Task: estimate the ML-r²SCAN+rVV10 result for amorphous Ti35Nb54P11 (remark: a learned potential made the glass).
Answer: E 119 GPa

Q: What does ML-r²SCAN+rVV10 give for amorphous B60H23Al17 at 2.332 g/cm³ (remark: a learned potential made the glass)?
A: The E is 234 GPa.

Task: estimate the ML-r²SCAN+rVV10 result for non-crystalline Si–N–O–H (22 at.% Si, 12 at.% N, 21 at.% O and 45 at.% H, density 1.978 g/cm³) (remark: a learned potential made the glass).
Answer: E 50.5 GPa

Q: What does ML-r²SCAN+rVV10 give for non-crystalline SiC (density 2.982 g/cm³) (remark: a learned potential made the glass)?
A: The E is 323 GPa.

Q: What does ML-r²SCAN+rVV10 give for non-crystalline YZrTaOx (Y:Zr:Ta = 61:24:15) (remark: a learned potential made the glass)?
A: The E is 120 GPa.

Q: What does ML-r²SCAN+rVV10 give for non-crystalline tungsten germanium oxide (Ge/(W+Ge) = 0.06) (remark: a learned potential made the glass)?
A: The E is 39.3 GPa.

Q: What does ML-r²SCAN+rVV10 give for non-crystalline TaNbHfOx (Ta:Nb:Hf = 45:33:22) (remark: a learned potential made the glass)?
A: The E is 88 GPa.

Q: What does ML-r²SCAN+rVV10 give for non-crystalline Zr–Ge–Se–S (12 at.% Zr, 16 at.% Ge, 52 at.% Se and 20 at.% S) (remark: a learned potential made the glass)?
A: The E is 19.5 GPa.